{"compound": "orthorhombic HfZrTa6O19 (hafnium zirconium tantalum oxide)", "space_group": "Pmn2_1, No. 31", "method": "ML-hybrid DFT (HSE06)", "predicted VBM–CBM gap [eV]": 4.09}
{"compound": "monoclinic PtTeS", "space_group": "C2/m, No. 12", "method": "ML-hybrid DFT (HSE06)", "predicted VBM–CBM gap [eV]": 0.16}
{"compound": "hexagonal Fe2OCl3", "space_group": "P6_3mc, No. 186", "method": "ML-hybrid DFT (HSE06)", "predicted VBM–CBM gap [eV]": 2.00}
{"compound": "BiCrGeO5", "space_group": "Pbam", "method": "ML-hybrid DFT (HSE06)", "predicted VBM–CBM gap [eV]": 3.33}
{"compound": "orthorhombic Gd3MnAlS7 (gadolinium manganese aluminum sulfide)", "space_group": "Pnnm, No. 58", "method": "ML-GW (G₀W₀@r²SCAN)", "predicted VBM–CBM gap [eV]": 2.57}
{"compound": "monoclinic C10H12Br4O2Pb", "space_group": "C2/m, No. 12", "method": "ML-hybrid DFT (HSE06)", "predicted VBM–CBM gap [eV]": 3.48}
{"compound": "monoclinic Mo3Ga3Ge2P", "space_group": "C2, No. 5", "method": "ML-hybrid DFT (HSE06)", "predicted VBM–CBM gap [eV]": 0.00}
{"compound": "orthorhombic Ca9Si3Rh2I12", "space_group": "C222_1, No. 20", "method": "ML-hybrid DFT (HSE06)", "predicted VBM–CBM gap [eV]": 1.40}
{"compound": "triclinic Ba3Sr6Mg3I8Br16", "space_group": "P-1, No. 2", "method": "ML-hybrid DFT (HSE06)", "predicted VBM–CBM gap [eV]": 4.85}
{"compound": "MgZnSnPtN4", "space_group": "P4/mmm", "method": "ML-hybrid DFT (HSE06)", "predicted VBM–CBM gap [eV]": 0.22}
{"compound": "monoclinic MnCrBr6 (manganese chromium bromide)", "space_group": "C2/m, No. 12", "method": "ML-hybrid DFT (HSE06)", "predicted VBM–CBM gap [eV]": 0.14}
{"compound": "Ca5Hf10Al6P18", "space_group": "Cccm", "method": "ML-GW (G₀W₀@r²SCAN)", "predicted VBM–CBM gap [eV]": 0.27}
{"compound": "monoclinic Sr2GeTe2Se2", "space_group": "P2_1/m, No. 11", "method": "ML-hybrid DFT (HSE06)", "predicted VBM–CBM gap [eV]": 1.04}
{"compound": "RbNa(SH)2", "space_group": "I4/m", "method": "ML-hybrid DFT (HSE06)", "predicted VBM–CBM gap [eV]": 4.54}
{"compound": "monoclinic TlICl6", "space_group": "C2, No. 5", "method": "ML-hybrid DFT (HSE06)", "predicted VBM–CBM gap [eV]": 2.98}
{"compound": "tetragonal FrRbCeFeCl9", "space_group": "P-4m2, No. 115", "method": "ML-hybrid DFT (HSE06)", "predicted VBM–CBM gap [eV]": 2.61}